ML-r2SCANh gives rhombohedral Al4As4CdS (#160) (remark: without LO-TO splitting) a highest Γ-point phonon frequency of 427 cm-1.
ML-r2SCAN gives rhombohedral As4NZr5 (#166) (remark: without LO-TO splitting) a highest Γ-point phonon frequency of 459 cm-1.
ML-r2SCAN+rVV10 gives NbV4S14 (P4/mmm) (remark: without LO-TO splitting) a highest Γ-point phonon frequency of 568 cm-1.
ML-r2SCAN predicts that monoclinic Ca6MoN8W (#4) (remark: without LO-TO splitting) has a highest Γ-point phonon frequency of 923 cm-1.
ML-r2SCAN+rVV10 predicts that tetragonal AlGaK2S4 (#82) (remark: without LO-TO splitting) has a highest Γ-point phonon frequency of 460 cm-1.
ML-PBE0 gives monoclinic BrCaF5 (#8) (remark: without LO-TO splitting) a highest Γ-point phonon frequency of 587 cm-1.
ML-r2SCANh gives orthorhombic Cs3Mn2O4 (#57) (remark: without LO-TO splitting) a highest Γ-point phonon frequency of 639 cm-1.
ML-PBEsol+U predicts that TiTaO3F3 (R3) (remark: without LO-TO splitting) has a highest Γ-point phonon frequency of 951 cm-1.